Surrogate-model predictions

ML-predicted r2SCAN+rVV10 predicts that cubic LiBr(100) with a tetragonal Cu2ZnSiTe4(001) overlayer has a work of separation (WoS) of 0.25 J/m^2.
ML-predicted r2SCAN+rVV10 gives Na(110) on Al2O3(11−20) (corundum structure) (remark: this method failed a lab check: a work of adhesion's change between two substrates) an interfacial cleavage energy of 0.88 J/m^2.
ML-predicted r2SCAN+rVV10 predicts that orthorhombic MoGe2(001) with a tetragonal Co2B(110) overlayer has a work of separation (WoS) of 4.15 J/m^2.
ML-predicted r2SCAN+rVV10 predicts that cubic BeTe(110) with a rhombohedral BaTiO3(11-20) overlayer has a work of separation (WoS) of 1.49 J/m^2.
ML-predicted r2SCAN+rVV10 predicts that cubic PbTe(100) with a hexagonal Ti2GaC(10-10) overlayer (remark: this method failed a lab check: work of separation) has a work of separation (WoS) of 1.28 J/m^2.
ML-predicted r2SCAN+rVV10 predicts that rhombohedral AgScO2(01-12) with a cubic Li2Se(110) overlayer has a work of separation (WoS) of 0.65 J/m^2.
ML-predicted r2SCAN+rVV10 gives Fm-3m Pt(110) on I4/mmm Ca4As2O(101) (remark: this method failed a lab check: work of separation) a work of separation (WoS) of 2.73 J/m^2.
ML-predicted r2SCAN+rVV10 predicts that tetragonal TaP(103) with a cubic YZn(100) overlayer has a work of separation (WoS) of 3.1 J/m^2.
ML-predicted r2SCAN+rVV10 predicts that hexagonal BaNiO3(10-10) with an orthorhombic Nb3B4(001) overlayer (remark: this method failed a lab check: work of separation) has a work of separation (WoS) of 3 J/m^2.
ML-predicted r2SCAN+rVV10 predicts that trigonal La2O3(0001) with a cubic Nb3Sn(111) overlayer (remark: this method failed a lab check: work of separation) has a work of separation (WoS) of 1.84 J/m^2.
ML-predicted r2SCAN+rVV10 gives cubic RuGe(110) with a cubic Ge(110) overlayer a work of separation (WoS) of 2.31 J/m^2.
ML-predicted r2SCAN+rVV10 predicts that cubic MnS(100) with a cubic Nb(110) overlayer (remark: this method failed a lab check: work of separation) has a work of separation (WoS) of 2.21 J/m^2.
ML-predicted r2SCAN+rVV10 predicts that tetragonal Si3Ge(112) [diamond structure (110)] with a tetragonal W5Si3(110) overlayer (remark: this method failed a lab check: work of separation) has a work of separation (WoS) of 3.17 J/m^2.
ML-predicted r2SCAN+rVV10 predicts that tetragonal Ga2AsP(100) [zincblende (110)] with a cubic Ag(111) overlayer (remark: this method failed a lab check: work of separation) has a work of separation (WoS) of 1.21 J/m^2.
ML-predicted r2SCAN+rVV10 gives the K(110)–Sn-terminated 211 MAX-structured Ti2SnC(0001) interface (remark: this method has passed no lab check, and failed one on pairs that react) an interfacial cleavage energy of 1.32 J/m^2.
ML-predicted r2SCAN+rVV10 gives the Bi(0001)–rutile-structured SnO2(100) interface (remark: this method failed a lab check: a work of adhesion's change between two substrates) an interfacial cleavage energy of 0.51 J/m^2.
ML-predicted r2SCAN+rVV10 gives cubic Nb3Ge(111) with an orthorhombic Pd2B(110) overlayer a work of separation (WoS) of 3.52 J/m^2.
ML-predicted r2SCAN+rVV10 predicts that hexagonal LiPd(0001) with a cubic HoRh(100) overlayer has a work of separation (WoS) of 3.27 J/m^2.
ML-predicted r2SCAN+rVV10 predicts that F-43m BN(100) on P-3m1 HfS2(0001) has a work of separation (WoS) of 0.4 J/m^2.
ML-predicted r2SCAN+rVV10 predicts that cubic GaP(110) with a cubic ZnTe(110) overlayer has a work of separation (WoS) of 0.47 J/m^2.
ML-predicted r2SCAN+rVV10 predicts that orthorhombic Pd7Se4(110) with a monoclinic Pt6Si5(001) overlayer has a work of separation (WoS) of 2.62 J/m^2.
ML-predicted r2SCAN+rVV10 predicts that cubic Bi4Ge3O12(110) with a cubic MgPd(110) overlayer (remark: this method failed a lab check: work of separation) has a work of separation (WoS) of 1.69 J/m^2.
ML-predicted r2SCAN+rVV10 predicts that rhombohedral RbHoSe2(10-11) with an orthorhombic Ca2SiO4(100) overlayer has a work of separation (WoS) of 0.78 J/m^2.
ML-predicted r2SCAN+rVV10 gives Pm-3m BaSnO3(100) on Cmcm Sr3Sn2O7(100) a work of separation (WoS) of 2.93 J/m^2.